Estimates, from a fitted model

For each compound: ML-estimated highest zone-center phonon frequency [wavenumbers]; ML-estimated bulk modulus [gigapascals]; ML-estimated formation energy [eV/atom]
AsCu0.85K0.15Se2 (R3m) 264 30.8 -0.27
Bi2GeO4 707 67 -1.45
O3SbSr 692 133 -2.32
Al2SeP3 476 68 -0.66
lithium zinc fluoride Li3ZnF5 583 56 -3.03
ytterbium iron oxide Yb3Fe5O12 705 155 -2.49
Mn0.145TiS0.06Se1.94 321 47.4 -1.24
rubidium sodium platinum carbide RbNaPtC2 1834 41.2 -0.11
KAlH8N2F6 2478 28.2 -1.82
holmium nickel germanide HoNiGe 244 114 -0.85
Al2SeTe2 399 31.2 -0.81
iridium chromium oxide Ir0.93Cr0.07O2 793 296 -0.93
B3GaNb2O13Sr2 1326 93 -2.89
Cs2Ga2Sb2O7 (P-3m1) 812 36.2 -1.91
BiCoS3 367 44.2 -0.40
NbAg(PSe3)2 495 30.4 -0.39